Estimates for ideal, clean interfaces

P63/mmc Ti2AlN(0001) on F-43m GaAs(111)B | estimated r²SCAN+rVV10 (remark: this method failed a lab check: work of separation) | work of separation W_sep: 3.69 J/m2
Bi2GeO5 (110) [Cmc2_1]/Al2O3 (100) [C2/m] interface | estimated r²SCAN+rVV10 | work of separation W_sep: 1.11 J/m2
GeTe (110) [Fm-3m]/YCuO2 (11-20) [P6_3/mmc] interface | estimated r²SCAN+rVV10 | work of separation W_sep: 0.85 J/m2
ZrRh3 (111) [Pm-3m]/ScNi2 (110) [Fd-3m] interface | estimated r²SCAN+rVV10 | work of separation W_sep: 4.3 J/m2